Machine-learning estimates, not calculations

Compound	Functional	Remark	Result
brookite-type TiO2(001) covered by Mg(0001)	estimated r²SCAN+rVV10	this method failed a lab check: a work of adhesion's change between two substrates	interfacial cleavage energy 1.39 J/m2
P63/mmc MoSe2(0001) on P-3m1 MgBe2N2(10-11)	estimated r²SCAN+rVV10	-	work of separation (WoS) 0.44 J/m2
Cu3TaS4(100) deposited on SiO2(001) (P4_32_12)	estimated r²SCAN+rVV10	-	work of separation (WoS) 1.37 J/m2
FeRh(100) deposited on Ti3AlC2(0001)	estimated r²SCAN+rVV10	-	work of separation (WoS) 4.04 J/m2
V(111) deposited on GeS(001)	estimated r²SCAN+rVV10	this method failed a lab check: work of separation	work of separation (WoS) 4.16 J/m2
Cr5B3(101) deposited on LiBr(110)	estimated r²SCAN+rVV10	this method failed a lab check: work of separation	work of separation (WoS) 0.8 J/m2
P63/mcm Zr5Al3C(10-10) on Fm-3m Al(100)	estimated r²SCAN+rVV10	-	work of separation (WoS) 3.2 J/m2
P21/m ZrTe3(001) on Im-3m Ta(110)	estimated r²SCAN+rVV10	-	work of separation (WoS) 1.94 J/m2
Ni2Si(101) deposited on YZn(100)	estimated r²SCAN+rVV10	-	work of separation (WoS) 3.49 J/m2
NbRh3(100) deposited on NbAs(103)	estimated r²SCAN+rVV10	-	work of separation (WoS) 3.44 J/m2
Hf5Si3(10-10) deposited on Pt3Si(10-1)	estimated r²SCAN+rVV10	-	work of separation (WoS) 5.07 J/m2
ZrTe(10-10) deposited on fcc Co(111)	estimated r²SCAN+rVV10	-	work of separation (WoS) 1.48 J/m2
PtCoO2(01-12) deposited on Au(110)	estimated r²SCAN+rVV10	-	work of separation (WoS) 1.72 J/m2
MoP2(021) deposited on MoP(0001)	estimated r²SCAN+rVV10	-	work of separation (WoS) 4.13 J/m2
Dy2O3(110) deposited on InTaO4(110)	estimated r²SCAN+rVV10	-	work of separation (WoS) 2.99 J/m2
MgCu2(110) deposited on Cu2SnTe3(010)	estimated r²SCAN+rVV10	-	work of separation (WoS) 1.59 J/m2
Fd-3m LaMg2(111) on P63/mmc Mo2GaC(0001)	estimated r²SCAN+rVV10	-	work of separation (WoS) 3.55 J/m2
ZrN(100) deposited on Ca3SiO(100)	estimated r²SCAN+rVV10	this method failed a lab check: work of separation	work of separation (WoS) 0.85 J/m2
Ti2AlC(0001) deposited on cubic LaAlO3(110)	estimated r²SCAN+rVV10	this method failed a lab check: work of separation	work of separation (WoS) 2.62 J/m2
Ge(100) deposited on KLaTe2(01-12)	estimated r²SCAN+rVV10	-	work of separation (WoS) 0.94 J/m2
P4/nmm WO3(001) on Cm AlGa3N4(010) [wurtzite (11-20)]	estimated r²SCAN+rVV10	-	work of separation (WoS) 0.96 J/m2
FePt(100) deposited on LaPt2(110)	estimated r²SCAN+rVV10	-	work of separation (WoS) 2.99 J/m2
Pm-3m HfIr3(110) on Fd-3m ZrMo2(100)	estimated r²SCAN+rVV10	-	work of separation (WoS) 5.93 J/m2
P-6m2 TaN(10-11) on R32 Ni3S2(01-12)	estimated r²SCAN+rVV10	-	work of separation (WoS) 3.77 J/m2